crystal	symmetry	method	400–700 nm absorption cross section per volume of a sphere in water in the small-particle limit [μm²/μm³]
Au2AgIn	Fm-3m	ML-DFT (r2SCAN)	16
PdPt$_2$Mg$_5$	#139	ML-DFT (r2SCAN)	26
LaNiPtAl	#187	ML-DFT (r2SCAN)	20
CaIr$_3$Si$_7$	#167	ML-DFT (r2SCAN)	7.3
Cr$_8$Mo$_6$PSe$_4$S$_{11}$	#5	ML-DFT (r2SCAN)	9
Zn$_2$NiAl	#59	ML-DFT (r2SCAN)	12
Ca$_2$PdAuGa$_4$	#38	ML-DFT (r2SCAN)	17
Co2CuSb	I4/mmm	ML-DFT (r2SCAN)	18
Zr$_3$Sc	#63	ML-DFT (r2SCAN)	12
MnV$_3$Ga$_2$C$_2$	#156	ML-DFT (r2SCAN)	11
YMg$_2$V$_3$Fe$_2$CuIr$_4$	#164	ML-DFT (r2SCAN)	11
Y$_6$BiP$_2$Sn$_3$	#12	ML-r²SCAN+rVV10	14
Y$_5$TeO$_4$	#12	ML-DFT (r2SCAN)	43
InPd5Au7	I-4m2	ML-DFT (r2SCAN)	21
Sc$_6$Te$_2$Mg$_3$S	#12	ML-DFT (r2SCAN)	24
Al3Cr9Ag2Bi6	Cm	ML-DFT (r2SCAN)	11
CaAg10Al2	Fmmm	ML-DFT (r2SCAN)	23
MgIr$_6$Sn$_2$	#12	ML-DFT (r2SCAN)	11
LaRhIn	#62	ML-DFT (r2SCAN)	14
Sr$_2$Er$_2$Ga$_5$Ni$_3$Au$_3$	#115	ML-DFT (r2SCAN)	23
Sn$_7$AuNb$_2$	#139	ML-DFT (r2SCAN)	11
Ca$_2$IrCo$_3$Sn$_4$	#115	ML-DFT (r2SCAN)	22
Ba$_3$Ga$_4$Ge$_4$	#12	ML-DFT (r2SCAN)	12
LaY$_2$ScS$_4$	#10	ML-DFT (r2SCAN)	61
TaZr5N6	C2/m	ML-DFT (r2SCAN)	46
Sr$_2$Ga$_4$Ge$_3$Bi	#115	ML-DFT (r2SCAN)	11
Sc$_2$InGa$_6$Rh$_2$	#127	ML-DFT (r2SCAN)	13
Rh2PdSn4	C2/m	ML-DFT (r2SCAN)	15
ScSn$_3$Bi$_5$	#6	ML-r²SCAN+rVV10	9
InRh4Sn3	Pmmm	ML-DFT (r2SCAN)	18
ZrNbAu	I4/mmm	ML-DFT (r2SCAN)	12
TlAgSe$_2$	#122	ML-DFT (r2SCAN)	14